Estimates, from a fitted model

Columns: ML-estimated linear thermal expansion coefficient [10⁻⁶ K⁻¹]; ML-estimated average volume per atom [Å³]; ML-estimated characteristic Debye temperature [kelvin]
Cu2CrPO6 = 7.9 10.83 467
ScFe(GaO3)2 = 8.3 10.78 572
CaAg0.8Rb0.2F6 = 22.7 14.56 240
Ba3CdTa2Se9 = 14.1 27.9 182
CsBi(WO4)2 = 11.5 15.22 259
Al1.727B0.25Fe0.028Si0.995O5 (Pnma, #62) = 4.0 10.86 816
BaNiGeO4 = 10.8 14.85 371
Ge2Ir5 (Ibam) = 8.3 14.32 264
KPt3 = 11.5 18.83 220
GdRhZn5 = 15.2 16.76 302
KY(TeO4)2 = 11.4 14.00 357
Re0.79Os0.21 = 5.6 14.45 419
LaNdN2 = 9.9 17.66 363
KZr2FeO6 = 7.6 13.07 495
MgMn2Ge2 = 17.5 16.35 357
TlAlO3 = 7.1 10.79 449
NiGeSO6 = 9.5 10.77 530
NaH2IO = 30.8 18.87 191
RbAlGe2O6 = 8.1 14.04 452
Pb9C4O16 = 22.2 15.66 203
Be2SnO4 = 6.2 9.38 670
Ti(WO4)2 = -8.1 16.56 336
Li1.98K0.02SO4 = 23.4 11.80 473
CeZn13 = 19.8 16.05 341